Estimated by a model fitted to DFT

formula  space group  case  theory  remark  result
zinc-blende AlAs  -  migration of the Sb interstitial, charge state +1  estimated HSE06  -  migration barrier 1 eV
beta-Ga2O3  -  nearest-neighbor La_{Ga}–Li_{i} pair  ML-estimated HSE06  shallow levels aren't counted  (2+/+) charge transition level above the VBM 0.34 eV
3C-GaP  -  nearest-neighbor Al_{Ga}–Zr_{Ga} pair  surrogate HSE06  shallow levels aren't counted  (0/−) charge transition level above the VBM 2.14 eV
Al2O3  C2/m  Mn migration by the interstitial mechanism, θ-phase, charge +3  ML-estimated r2SCAN  -  migration barrier 0.9 eV
InGaZnO4  P2/m  nearest-neighbor F_{O}–Mn_{i} pair, an ordered alloy  ML-predicted HSE06  shallow levels aren't counted  (3+/2+) charge transition level above the VBM 1.66 eV
4H-SiC  -  nearest-neighbor Au_{C}–Be_{Si} pair  estimated HSE06  shallow levels aren't counted  (+/0) charge transition level above the VBM 0.64 eV
C-type Y2O3  -  nearest-neighbor Ca_{Y}–Cl_{O} pair  estimated HSE06  -  pair binding energy (Fermi level in the middle of the gap, isolated defects minus complex) 0.74 eV
MgO  Fm-3m  nearest-neighbor Zn_{Mg}–Vac_{Mg} pair  surrogate HSE06  -  pair binding energy ((Zn_{Mg}–Vac_{Mg}) (q = -1) from Zn_{Mg} (q = 0) + Vac_{Mg} (q = -1), isolated defects minus complex) 0.86 eV
wurtzite GaN  P63mc  C on Ga's site next to Y on Ga's site  ML-estimated HSE06  -  pair binding energy ((C_{Ga}–Y_{Ga}) (q = +2) from C_{Ga} (q = +2) + Y_{Ga} (q = 0), isolated defects minus complex) 0.79 eV
low quartz (SiO2)  -  nearest-neighbor Fe_{i}–Li_{i} pair  ML-estimated HSE06  shallow levels aren't counted  (2+/+) charge transition level above the VBM 3.08 eV
beta-Si3N4  P6_3/m  nearest-neighbor C_{N}–C_{N} pair  ML-estimated HSE06  -  pair binding energy ((C_{N}–C_{N}) (q = +2) from C_{N} (q = +1) + C_{N} (q = +1), isolated defects minus complex) 0.44 eV
cubic BAs  F-43m  K on B's site next to interstitial F  surrogate HSE06  -  pair binding energy (neutral pair from neutral constituents, isolated defects minus complex) 1.61 eV
cubic diamond (C)  -  nearest-neighbor O_{C}–Re_{C} pair  ML-predicted HSE06  shallow levels aren't counted  (2+/+) charge transition level above the VBM 1.16 eV
rhombohedral LaAlO3  R-3c  nearest-neighbor Zr_{La}–Vac_{O} pair  ML-HSE06  shallow levels aren't counted  (3+/2+) charge transition level above the VBM 3.62 eV
polar orthorhombic HfO2  Pca2_1  nearest-neighbor Ta_{Hf}–Mn_{i} pair  surrogate HSE06  -  pair binding energy ((Ta_{Hf}–Mn_{i}) (q = -1) from Ta_{Hf} (q = 0) + Mn_{i} (q = -1), isolated defects minus complex) 0.68 eV
baddeleyite (ZrO2)  -  nearest-neighbor F_{O}–O_{i} pair  ML-HSE06  shallow levels aren't counted  (2+/+) charge transition level below the CBM 4.48 eV
hexagonal La2O3  P-3m1  S on O's site next to interstitial O  surrogate HSE06  shallow levels aren't counted  (4+/2+) charge transition level above the VBM 1.76 eV
zinc-blende GaAs  -  migration of the Pd interstitial, charge state 0  ML-estimated HSE06  -  migration barrier 0.32 eV
zinc-blende InP  F-43m  nearest-neighbor In_{P}–Co_{i} pair  ML-predicted HSE06  -  pair binding energy (Fermi level at the valence band maximum, isolated defects minus complex) -0.06 eV
Si2N2O  Cmc2_1  nearest-neighbor As_{O}–Mg_{Si} pair  surrogate HSE06  -  pair binding energy (Fermi level at the conduction band minimum, isolated defects minus complex) -1.54 eV
zinc-blende ZnTe  -  migration of the Hf interstitial, charge state +3  ML-HSE06  -  migration barrier 1.44 eV
alpha-SnO  -  nearest-neighbor C_{O}–N_{O} pair  ML-predicted HSE06  shallow levels aren't counted  (4+/3+) charge transition level above the VBM 0.03 eV
orthorhombic YF3  -  S–vacancy pair moving on the F sublattice, charge state 0  estimated r2SCAN  -  migration barrier 1.15 eV
zinc-blende BN  -  nearest-neighbor Vac_{B}–Li_{i} pair  estimated HSE06  -  pair binding energy ((Vac_{B}–Li_{i}) (q = +1) from Vac_{B} (q = 0) + Li_{i} (q = +1), isolated defects minus complex) 1.97 eV